Please note that all values here are machine-learned estimates of the indicated method's results, not actual calculations or measurements. Some random noise has been added.

For a system consisting of a defect pair of the titanium interstitial and manganese at a substitutional site (Ti_i–Mn_Si) in Si (elemental silicon), the ML-HSE06 binding energy (positive if they attract) (between neutral defects) is 2.7 eV.
Here the separation energy per unit area (after relaxation, impurity kept on the side that minimizes the energy) for Ni(001) bonded to TiO₂(110) (rutile type) with 3.9e14 atoms/cm² of carbon in between (remark: not checked against measurements) is given by ML-r2SCAN as 0.8 J/m^2.
With the ML-HSE06 functional, the sequential binding energy (energy with which the preformed neutral cluster holds one further neutral interstitial) for platinum at an interstitial site held at a vacancy whose nearest neighbours include two Se in diamond cubic Si (No. 227) works out to about 2.91 eV.
Going by ML-HSE06, the binding energy for neutral defects (energy cost of separating the pair) for the palladium-beryllium pair ($\mathrm{Pd_{i}}$–$\mathrm{Be_{C}}$) in cubic diamond (carbon) should be about 9.18 eV.
Method: ML-HSE06; property: E$_b$ (isolated defects minus complex) for neutral pair from neutral constituents; structure: a tellurium–nitrogen defect pair (Te$_{O}$–N$_{i}$) in monoclinic hafnium(IV) oxide (P2$_1$/c); value: 2.2 eV.
For phosphorus occupying one Si site at the interface of Hf₅Ga₃ on Si(100) (remark: an idealized interface), ML-r2SCAN gives the bulk-to-interface segregation energy as about -1.9 eV.
In the case of a pair made of interstitial vanadium and a vanadium dopant on a Ga site in GaSb, the binding energy of the complex (neutral pair from neutral constituents, isolated defects minus complex) from ML-HSE06 is 1.9 eV.
Within the ML-r2SCAN+rVV10 approximation, the relaxed interfacial work of separation for Al(001) on C49-type HfSi₂(111) with 3.9e14 atoms/cm² of chlorine trapped beneath the film (remark: this method has passed no lab check, and failed one on pairs that react) takes the value 1.0 J/m^2.
Our ML-r2SCAN estimate of the dopant segregation energy (positive if the dopant prefers the semiconductor interior to every interface site) for the zinc interstitial sitting between the ZrGe₂ film and the SiGe(100) surface (remark: an idealized interface) is about -1.81 eV.
If you need the binding energy Eb (isolated defects minus complex) for neutral pair from neutral constituents for a S vacancy complexed with a Sr dopant on a Mo site in 2H-MoS2 (P63/mmc), ML-HSE06 gives 2.94 eV.
Q: What is the ML-r2SCAN segregation energy (best interface site versus semiconductor bulk, negative values favour pile-up) for a-Si₀.₉Ge₀.₁O₂ on Si(100) with fluorine at an interstitial site at the interface (remark: an idealized interface; a learned potential made the glass)? A: about -3.5 eV.
The pairing energy for neutral pair from neutral constituents (energy released on pairing) obtained with ML-HSE06 for Cl on Te's site next to interstitial F in zinc-blende CdTe (F-43m) is 1.7 eV.
In the case of a Nb–Li defect pair (Nb_i–Li_Zn) in ZnGaInO4 (P2/m, monoclinic, an ordered alloy), the E_bind for neutral defects (> 0 is attractive) from ML-HSE06 is about 4.97 eV.
The value we adopt for the ML-r2SCAN impurity-modified work of separation of Li(110) deposited over chlorine at a coverage of 0.33 ML on N-terminated ε-Fe2N-type Ta₂N(1̄21̄1) (remark: not checked against measurements) is 1.72 J/m^2.
ML-r2SCAN+rVV10 | TiN(001) on fluorite-type ThO₂(110) with 3.8e14 atoms/cm² of boron between them (remark: this method failed a lab check: a work of adhesion's change between two substrates) | relaxed separation work (lower of the values for leaving the impurity on the film or on the substrate) | about 1.61 J/m^2
